Compound  Space group  Case  Functional  Remark  Result
lanthana (La₂O₃)  Pnma, orthorhombic  Hf replacing La  ML-r²SCAN with HSE06 band edges  further charges may be stable  (+1/0) charge transition level above the VBM 4.16 eV
In7Si2  Cmcm  -  ML-r2SCAN  -  formation enthalpy 0.10 eV per atom
Cmcm V2B3(010) on P6/mmm LaZn5(10-10), fit 3  -  -  ML-r²SCAN+rVV10  this method failed a lab check  work of separation 3.48 J m⁻²
Cu₃Ge (001) deposited on Fe₃Al (100)  -  -  ML-r²SCAN+rVV10  this method failed a lab check  work of separation 3.30 J m⁻²
film of Sn (100) on MgCO₃ (101̄4)  -  -  ML-r²SCAN+rVV10  this method failed a lab check  work of separation 0.33 J m⁻²
SrTiGeO5  C2/c  -  ML-r²SCANh  -  high-frequency dielectric constant 4.06
Pd3Pb on AlGaN2(10-10)  -  -  ML-r2SCAN  -  interface energy 1.80 J m⁻²
Y4Al3Si2Te2  P-4m2  -  ML-r2SCAN  -  shear modulus G 41.6 GPa
ScAlSi  Cmcm  -  ML-PBEsol  -  formation enthalpy -0.59 eV per atom
MgV₂F₁₂  P3̄, trigonal  calculated at 300 K  ML-r²SCAN+U  -  lattice thermal conductivity κ_pure of isotopically pure material 1.34 W/m-K
Mn2Fe(CN)6  P-31m  -  ML-r²SCAN and HSE06  -  high-frequency dielectric constant 3.48
glassy Ge₄₉Te₃₇Se₁₄  -  -  ML-r²SCAN+D3  a learned potential made the glass  energy of formation 0.01 eV per atom
glassy 52SiO₂-31TiO₂-17CaO (mol%)  -  -  ML-r²SCAN+rVV10  a learned potential made the glass  Young's modulus of elasticity 73 GPa
Ca₂TeS  Pmmn, orthorhombic  -  ML-r²SCAN+rVV10  -  shear modulus G 32.8 GPa
amorphous Si26Ge17Te57  -  -  ML-HSE06  a learned potential made the glass  predicted gap without tail states 1.57 eV
Ga₆Al₅  C2/m, monoclinic  (001) surface plane  ML-RPBE  -  ΔE_ads(OH) at the RPBE level -0.16 eV
film of Rh (111) on Ca-terminated CaZrO₃ (010)  -  -  ML-r²SCAN+rVV10 with HSE06 band edges  -  electron barrier height 2.37 eV
Ba₂Au₆InRh  C2/m, monoclinic  -  ML-r2SCAN  -  free-carrier plasma frequency 3.01 eV
Cu3TaTe4  P-43m  Au on Te's site, in the growth that favours it most  ML-r²SCAN+rVV10 with HSE06 band edges  further charges may be stable  defect formation enthalpy with the Fermi energy at midgap 1.99 eV
BaZnIn  C2/m, monoclinic  (001) surface plane  ML-PBEsol  -  surface energy 0.44 J m⁻²
manganese (Mn)  Im3̄m, cubic  single iron impurity atom  ML-r2SCAN  -  solution energy relative to the elemental solute -0.02 eV
GaAsO3  Cm  at 300 K  ML-r²SCAN+U  -  lattice thermal conductivity κ_pure of isotopically pure material 7.9 W/m-K
Cs₃ReO₅  P3̄1m, trigonal  -  ML-r2SCAN  -  predicted electronic band gap 2.95 eV
CuF(OH) homobilayer  -  -  ML-r²SCAN+rVV10  this method failed a lab check  work of separation 0.862 J m⁻²
Ni3Al on amorphous Al2O3 with 7 O/nm² between them  -  -  ML-r2SCAN  a learned potential made the glass; this method failed a lab check  gate electrode EWF 5.36 eV
Na₂PdO₃  C2/m, monoclinic  (401̄) surface plane  ML-r2SCAN  -  ionisation energy 4.21 eV
glassy 94.7ZrO₂-5.3Ga₂O₃ (mol%)  -  -  ML-r2SCAN  a learned potential made the glass  static dielectric constant 22.9
CoPd₅As  P4/mmm, tetragonal  (001) surface plane  ML-r2SCAN  -  surface energy 1.32 J m⁻²
VPd2 on Si(001)  -  -  ML-r²SCAN with HSE06 band edges  this method failed a lab check  electron barrier height 0.61 eV
glassy 38.5Bi₂O₃-51.9SrO-9.6P₂O₅ (mol%)  -  -  ML-r2SCAN  a learned potential made the glass  static dielectric constant 16.2
glassy Sb₄Ge₁₂Si₇S₇₇  -  -  ML-r²SCAN+D3  a learned potential made the glass  energy of formation -0.22 eV per atom
Pm-3m PdCu3(110) on P-3c1 Mg4Nb2O9(0001), fit 2  -  -  ML-r²SCAN+rVV10 with HSE06 band edges  this method failed a lab check  electron barrier height 1.74 eV